Surrogate-model predictions

Q: What does surrogate HSE06 give for interstitial Cl next to interstitial Fe in diamond cubic Si (space group Fd-3m) (remark: shallow levels aren't counted)?
A: The (+/0) level relative to the valence band maximum is 0.98 eV.

Task: estimate the estimated HSE06 result for Pd_C-P_C in cubic diamond (carbon).
Answer: binding energy E_b (energy cost of separating the pair) for (P_C-Pd_C)⁰ formed from P_C⁺ + Pd_C⁻ 1.31 eV

Q: What does ML-HSE06 give for Mg_Si-B_C in 4H-carborundum?
A: The binding energy E_b (energy cost of separating the pair) for (B_C-Mg_Si)⁻ formed from B_C⁻ + Mg_Si⁰ is 1.14 eV.

Q: What does estimated HSE06 give for Beᵢ-Li_Hf in o-hafnium(IV) oxide (space group Pca2₁)?
A: The binding energy E_b (energy cost of separating the pair) for neutral defects is 7.71 eV.

Q: What does estimated HSE06 give for Naᵢ-As_O in alpha-quartz germanium(IV) oxide?
A: The binding energy E_b (energy cost of separating the pair) for (As_O-Naᵢ)⁴⁺ formed from As_O³⁺ + Naᵢ⁺ is -1.06 eV.

Task: estimate the ML-HSE06 result for Sn_Al-Si_N in w-aluminium nitride.
Answer: binding energy E_b (energy cost of separating the pair) for (Si_N-Sn_Al)⁴⁺ formed from Si_N³⁺ + Sn_Al⁺ -0.48 eV

Q: What does ML-predicted HSE06 give for Cuᵢ-Cl_Te in sphalerite-type cadmium(II) telluride?
A: The binding energy E_b (energy cost of separating the pair) for neutral defects is 0.14 eV.

Task: estimate the ML-r2SCAN result for Co-vacancy-assisted migration of Co-site Si in hcp cobalt metal (space group P6₃/mmc).
Answer: migration barrier 0.81 eV

Q: What does ML-estimated r2SCAN give for Cr diffusing interstitially in wurtzite gallium mononitride (space group P6₃mc) (+2 charge state)?
A: The migration barrier is 1.56 eV.

Task: estimate the surrogate HSE06 result for V_Hf-Sr_Hf in HfZrO₄ (hafnium zirconate) (space group Pc) (an ordered alloy) (remark: shallow levels aren't counted).
Answer: (0/2-) level's depth below the conduction band minimum 4.08 eV

Task: estimate the ML-estimated HSE06 result for N_O-Ag_Ga in InGaZnO₄ (indium gallium zinc oxide) (space group P2/m) (an ordered alloy).
Answer: binding energy E_b (energy cost of separating the pair) for (Ag_Ga-N_O)⁺ formed from Ag_Ga⁻ + N_O²⁺ 2.96 eV

Q: What does ML-HSE06 give for Ti_B-In_B in zinc-blende boron monoarsenide?
A: The binding energy E_b (energy cost of separating the pair) for neutral defects is 0.01 eV.

Q: What does estimated r2SCAN give for Te diffusing interstitially in θ-aluminum(III) oxide (space group C2/m) (neutral)?
A: The migration barrier is 0.24 eV.

Q: What does ML-HSE06 give for Sc on Si's site next to interstitial Na in HfSiO4 (space group I41/amd) (remark: shallow levels aren't counted)?
A: The (2+/+) level relative to the valence band maximum is 0.12 eV.

Task: estimate the surrogate HSE06 result for V_Y-Ti_Y in bixbyite yttrium sesquioxide.
Answer: binding energy E_b (energy cost of separating the pair) for (Ti_Y-V_Y)³⁻ formed from Ti_Y⁰ + V_Y³⁻ 0.42 eV

Task: estimate the ML-HSE06 result for P_Ge-Ag_Ge in zinc-blende SiGe (space group F4̄3m) (an ordered alloy).
Answer: binding energy E_b (energy cost of separating the pair) for (Ag_Ge-P_Ge)⁰ formed from Ag_Ge⁻ + P_Ge⁺ 0.62 eV

Task: estimate the ML-HSE06 result for Sn on Ga's site next to a vacancy of In in CuAu-I ordered InGaAs2 (space group P-4m2) (an ordered alloy) (remark: shallow levels aren't counted).
Answer: (0/-) level relative to the valence band maximum 0.25 eV

Q: What does ML-estimated HSE06 give for I diffusing interstitially in rhombohedral lanthanum aluminium oxide (space group R3̄c) (+3 charge state)?
A: The migration barrier is 2.14 eV.

Task: estimate the ML-estimated HSE06 result for Crᵢ-N_O in m-zirconium(IV) oxide.
Answer: binding energy E_b (energy cost of separating the pair) for Fermi level at the conduction band minimum 0 eV

Q: What does ML-HSE06 give for Cd_In-As_In in cubic indium monophosphide (space group F4̄3m) (remark: shallow levels aren't counted)?
A: The (0/-) level's depth below the conduction band minimum is 0.17 eV.

Task: estimate the ML-estimated HSE06 result for Hᵢ-Sb_Sn in alpha-tin(II) oxide.
Answer: binding energy E_b (energy cost of separating the pair) for Fermi level in the middle of the gap -0.15 eV

Q: What does ML-predicted r2SCAN give for Al-vacancy-assisted migration of Al-site Ga in zinc-blende aluminium arsenide (space group F4̄3m) (-3 charge state)?
A: The migration barrier is 1.93 eV.

Q: What does surrogate HSE06 give for Si_B-Cl_N in BN (boron nitride) (space group F4̄3m)?
A: The binding energy E_b (energy cost of separating the pair) for (Cl_N-Si_B)⁻ formed from Cl_N⁰ + Si_B⁻ is 1.99 eV.

Q: What does ML-estimated HSE06 give for Kᵢ-S_O in bixbyite diindium trioxide (space group Ia3̄) (remark: shallow levels aren't counted)?
A: The (3+/+) level relative to the valence band maximum is 1.24 eV.